interface between Nb(110) and rock salt-structured TaC(001) by ML-r²SCAN+rVV10 (remark: this method failed a lab check) -> work of separation 3.67 J/m²
K₃SbO (P1) by ML-r²SCAN -> K_0 14.3 GPa
ZnAlCrSe₄ (zinc aluminum chromium selenide) (Imma) by ML-r²SCAN -> K_0 77 GPa
P6/mmm ScB2(10-11) on P21/m ZrS3(001) by ML-r²SCAN+rVV10 with HSE06 band edges (remark: this method failed a lab check) -> electron Schottky barrier 0.15 eV
Re(0001) on LiF(001) (rock salt structure) by ML-r²SCAN+rVV10 with HSE06 band edges -> electron Schottky barrier 6.38 eV
P3̄m1 Mg₃Sb₂(0001)/Cmc2₁ Ag₂GeS₃(010) junction by ML-r²SCAN+rVV10 with HSE06 band edges -> VBO (Mg₃Sb₂ relative to Ag₂GeS₃) 1.02 eV
Y₆Fe₂Ni₂B₆HC₄ (Pmmn) by ML-r²SCAN -> K_0 148 GPa
RuAl(110)/1L-PtSe₂ junction by ML-r²SCAN+rVV10 -> W_ad (unrelaxed) 1.81 J/m²
Zn/a-Al₂O₃ by ML-r²SCAN (remark: a learned potential made the glass) -> W_sep (unrelaxed) 0.72 J/m²
Li₅Hf₂IrO₆ (lithium hafnium iridium oxide) (P4̄m2) by ML-r²SCAN -> estimated energy gap 0.80 eV
SrCa2Sn3Se6 (P1) by ML-r²SCAN -> valence-band hole effective mass 0.297 m0
non-crystalline Ga₃₀S₇₀ by ML-r²SCAN+D3 (remark: a learned potential made the glass) -> estimated bandgap without tail states 1.93 eV
La-Mg-Ca compound La₃MgCa₈ (R3m) by ML-r²SCAN -> estimated energy gap 0.00 eV
Be in Cu at 500 K by ML-r²SCAN -> grain boundary segregation free energy -0.41 eV
Rb3KU2Se6 (C2/m), Cl on Se's site, in the growth that favours it most by ML-r²SCAN+rVV10 with HSE06 band edges (remark: further charges may be stable) -> defect formation energy with E_F halfway between the VBM and CBM 0.38 eV
Co-Mn-Al compound Co₂MnAl (I4/mmm) by ML-r²SCAN -> estimated energy gap 0.00 eV
Fr₄NbO₅ (francium niobium oxide) (I4) by ML-r²SCAN -> effective mass of electrons 6.2 m0
Mo₄H₆ClFeN₁₀ (100) surface (P2/c), from the bulk band edges by ML-r²SCAN+rVV10 -> ionization potential 4.60 eV
Ca₂Co₃O₈ (calcium cobalt oxide) (P6₃mc), (112̄0) surface plane by ML-r²SCAN -> ionization potential 5.12 eV
Zn₉Se₈Cl₂ (P4₂/nmc) by ML-r²SCAN+rVV10 -> effective mass of electrons 0.198 m0
Fm3̄m Pt(100) contact to I4/mmm Th₂N₂Te(101) by ML-r²SCAN+rVV10 with HSE06 band edges (remark: this method failed a lab check) -> electron Schottky barrier 1.57 eV
NaYGe₂O₆ (C2/c), calculated at 300 K by ML-r²SCAN+U -> lattice thermal conductivity κ_pure of isotopically pure material 2.29 W m⁻¹ K⁻¹
La₄Mg₂SiPd₇ (I4/mmm) by ML-r²SCAN-L -> estimated energy gap 0.00 eV
ZrCo5Sb7 (P41212) by ML-r²SCAN -> shear modulus G 63 GPa